Rough figures, taken from calculations and perturbed at random

At the approximate HSE06 level, a nitrogen vacancy defect next to germanium replacing gallium in wurtzite gallium nitride [P63mc, No. 186] shows a binding energy (positive if they attract) (Fermi level at mid-gap) of -0.77 eV.
According to approximate HSE06, an oxygen vacancy defect next to fluorine replacing oxygen in cubic yttrium oxide [Ia-3, No. 206] has a binding energy (positive if they attract) (F_O(-1) + v_O(-1) → F_O–v_O(-2)) of -0.21 eV.
According to approximate HSE06, the oxygen self-interstitial next to tungsten replacing hafnium in ordered Hf0.5Zr0.5O2 [Pc, No. 7] (atomically ordered alloy) has a binding energy (positive if they attract) (W_Hf(+2) + O_i(-2) → W_Hf–O_i(0)) of 0.87 eV.
At the approximate HSE06 level, nitrogen replacing oxygen next to lutetium replacing hafnium in baddeleyite-type hafnium oxide shows a binding energy (positive if they attract) (Lu_Hf(-1) + N_O(-1) → Lu_Hf–N_O(-2)) of -0.19 eV.